ML-r2SCAN+rVV10 with HSE06 band edges predicts that Bi<sub>2</sub>Se<sub>3</sub>O<sub>10</sub>(110) with a hexagonal BN(0001) overlayer has a VBO (BN relative to Bi<sub>2</sub>Se<sub>3</sub>O<sub>10</sub>) of 1.43 eV. ML-r2SCAN+rVV10 with HSE06 band edges predicts that HfS<sub>3</sub>(001) with a CsBr(100) overlayer, fit 2 has a VBO (CsBr relative to HfS<sub>3</sub>) of 0.07 eV. ML-DFT-HSE06 gives BaTl2SiTeO3 [Cm] an estimated band gap of 1.84 eV. ML-DFT-r2SCAN gives Sr<sub>2</sub>Ag<sub>2</sub>SeSF<sub>2</sub> [No. 99] an electronic part of the relative permittivity at the r²SCAN level of 4.92.